Q: What does ML-r2SCAN meta-GGA give for amorphous (In2O3)0.282(GeO2)0.513(SiO2)0.205 (remark: a learned potential made the glass)?
A: The ε_s is 10.4.

Q: What does ML-r2SCAN meta-GGA give for amorphous (Nb2O5)0.351(GeO2)0.351(SnO2)0.297 (remark: a learned potential made the glass)?
A: The ε_s is 14.4.

Task: estimate the ML-r2SCAN meta-GGA result for amorphous Ge51Sr49 oxide (remark: a learned potential made the glass).
Answer: ε_s 10.7

Q: What does ML-r2SCAN meta-GGA give for amorphous Ge29Te30Se41 (at.%) (remark: a learned potential made the glass)?
A: The ε_s is 13.3.

Task: estimate the ML-r2SCAN meta-GGA result for amorphous Ag35Hf33Ti18B14 oxide (remark: a learned potential made the glass).
Answer: ε_s 18.2

Q: What does ML-r2SCAN meta-GGA give for amorphous Si0.86P0.14O1.584N0.324 (remark: a learned potential made the glass)?
A: The ε_s is 4.52.

Task: estimate the ML-r2SCAN meta-GGA result for amorphous Ba0.57Hf0.43O1.325N0.07 (remark: a learned potential made the glass).
Answer: ε_s 15.4

Q: What does ML-r2SCAN meta-GGA give for amorphous Ge28Si30As10S32 (at.%) (remark: a learned potential made the glass)?
A: The ε_s is 12.8.